Surrogate-model predictions for materials that may not exist (not simulated directly):

Calculations on Bi2NiPtO6 in P21/c with ML-hybrid DFT (HSE06) yield a predicted least direct gap of 2.53 eV.

Calculations on RbGd(NH2)4 in Cc with ML-DFT (r2SCAN) yield a predicted least direct gap of 3.15 eV.

With ML-hybrid DFT (HSE06), we obtain for MgLiO3 in P-31c a predicted least direct gap of 4.98 eV.

Calculations on Rb4BaSBr4 in I4/m with ML-hybrid DFT (HSE06) yield a predicted least direct gap of 3.81 eV.

Calculations on TiRu(CN)6 in Fm-3m with ML-hybrid DFT (HSE06) yield a predicted least direct gap of 3.68 eV.

Calculations on cesium hexafluoroniobate (CsNbF6) in R-3m with ML-DFT (r2SCAN) yield a predicted least direct gap of 6.30 eV.

With ML-hybrid DFT (HSE06), we obtain for Al10TlIn7As18 in Pna21 a predicted least direct gap of 1.36 eV.

Calculations on BaCTeO5 in Pbca with ML-hybrid DFT (HSE06) yield a predicted least direct gap of 5.37 eV.

Calculations on SrWF6 in C2/m with ML-hybrid DFT (HSE06) yield a predicted least direct gap of 2.38 eV.

With ML-hybrid DFT (HSE06), we obtain for LiGa3S5 in P213 a predicted least direct gap of 3.49 eV.

With ML-hybrid DFT (HSE06), we obtain for Tl2Si2S7 in C2/m a predicted least direct gap of 1.94 eV.

With ML-hybrid DFT (HSE06), we obtain for AlSrFe2Sn4O12 in P1 a predicted least direct gap of 1.34 eV.

With ML-DFT (r2SCAN), we obtain for Cr4GeS8 in P21/c a predicted least direct gap of 0.79 eV.

With ML-hybrid DFT (HSE06), we obtain for CdSb2H17C20O10 in P21/c a predicted least direct gap of 2.53 eV.

Calculations on Mn3CrO8 in P63mc with ML-hybrid DFT (HSE06) yield a predicted least direct gap of 1.85 eV.

With ML-hybrid DFT (HSE06), we obtain for MgCoWO6 in P-31c a predicted least direct gap of 2.73 eV.

With ML-hybrid DFT (HSE06), we obtain for ZnGa2SiN4 in Pna21 a predicted least direct gap of 4.11 eV.

Calculations on Ba8P5I in I-4 with ML-hybrid DFT (HSE06) yield a predicted least direct gap of 1.81 eV.

Calculations on InGa3Se5 in P1 with ML-hybrid DFT (HSE06) yield a predicted least direct gap of 2.55 eV.

With ML-DFT (r2SCAN), we obtain for LiCaSb in P-62m a predicted least direct gap of 1.12 eV.

Calculations on Ag6Fe(SO4)4 in P21/c with ML-hybrid DFT (HSE06) yield a predicted least direct gap of 2.95 eV.

Calculations on Ba2Ca2CeThSnO10 in P-1 with ML-DFT (r2SCAN) yield a predicted least direct gap of 2.74 eV.

With ML-r²SCAN+rVV10, we obtain for HgIn2Te2Se2 in P1 a predicted least direct gap of 0.90 eV.

With ML-hybrid DFT (HSE06), we obtain for La2Sc4ClO8F in P4/mmm a predicted least direct gap of 5.08 eV.

Calculations on Sr4Cd5Te4S5 in P21 with ML-r²SCAN+rVV10 yield a predicted least direct gap of 1.80 eV.

With ML-hybrid DFT (HSE06), we obtain for MgHgSb4 in P21 a predicted least direct gap of 1.06 eV.

Calculations on C14H9YN2O10 in P-1 with ML-r²SCAN+rVV10 yield a predicted least direct gap of 2.81 eV.

Calculations on SrAcInO4 in I4mm with ML-hybrid DFT (HSE06) yield a predicted least direct gap of 4.67 eV.

Calculations on Cd3Mo2O8(OH)2 in P-1 with ML-r²SCAN+U yield a predicted least direct gap of 3.78 eV.

Calculations on barium hexafluoroarsenate (Ba(AsF6)2) in P1 with ML-r²SCAN+rVV10 yield a predicted least direct gap of 6.61 eV.

Calculations on InCrBiO6 in P42nm with ML-r²SCAN+U yield a predicted least direct gap of 0.76 eV.

With ML-DFT (r2SCAN), we obtain for Zn2BiScO6 in Fm-3m a predicted least direct gap of 1.59 eV.